Estimates, from a fitted model

Columns: ML-estimated Debye temperature [K]; ML-estimated volume modulus [GPa]; ML-estimated volume per atom V₀ [Å³ per atom]; ML-estimated linear thermal expansion coefficient [10⁻⁶ K⁻¹]; ML-estimated energy of formation [eV/at.]
Pb1.752Fe1.168Ge1.02Te2, 169, 43.5, 25.4, 16.8, -0.16
Hf0.11Nb0.89, 242, 162, 18.48, 8.0, -0.05
TiRu3S8, 411, 121, 16.41, 9.4, -0.79
HoNiSn2, 251, 90, 21.0, 13.3, -0.63
BaP13, 291, 23.9, 22.1, 13.3, -0.25
WPt0.95Pd0.05Si, 319, 267, 14.26, 8.5, -0.41
EuIn2Si2, 254, 52, 24.8, 13.0, -0.37
tetragonal Mo5Si2.5P0.5 (I4/mcm), 474, 244, 14.07, 8.2, -0.41
orthorhombic Ca2NBrO4 (Pbcm), 304, 40.8, 15.73, 24.0, -1.93
SrCo2N2, 360, 94, 13.94, 12.2, -0.47
Fe0.64Rh1.36, 417, 216, 13.48, 9.8, -0.08
LaVO2.97Te0.03, 447, 161, 12.16, 11.3, -3.26
Au0.69Zr0.31, 220, 156, 18.22, 11.4, -0.59
I-42d BeSnAs2, 347, 70, 21.8, 6.4, -0.19
PtP1.75Se0.25, 412, 204, 16.16, 6.7, -0.69
hexagonal Li2Si3Au (P6_3/mmc), 386, 80, 16.28, 14.0, -0.27
Na1.8Rb0.2Ti2Sb2O, 202, 45.9, 21.1, 21.0, -1.21
Ge2Pd11W, 263, 187, 14.54, 12.5, -0.27
tetragonal Mo5Sn2Al (I4/mcm), 399, 195, 16.51, 8.4, -0.10
Hf4Cr0.5Fe1.5N, 297, 172, 15.97, 8.4, -0.67
Hf2MgB2, 464, 152, 14.23, 7.6, -0.70
VPtAl, 337, 170, 14.97, 9.3, -0.69
Mn2.15Ir5P0.08B1.92, 295, 265, 12.36, 9.3, -0.35
NiGaGe, 345, 124, 14.56, 15.1, -0.32
Pr0.98S0.242Sb0.81Te0.968, 228, 64, 29.0, 14.5, -1.41
tetragonal Cu2GeMo2 (P4/mbm), 401, 196, 13.80, 10.1, -0.08
Ca0.9Ba0.1, 208, 16.8, 45.1, 21.6, -0.05
Na2Ti2Mo2O, 311, 77, 17.20, 16.8, -0.73
Y2Ta2S7Cl2, 230, 41.7, 23.1, 13.5, -1.69
MgGeP2, 400, 71, 21.9, 4.3, -0.41
HoSb2K, 188, 36.0, 31.5, 19.8, -0.86
Ge0.7Mn0.3Br2, 139, 16.4, 30.3, 26.8, -0.77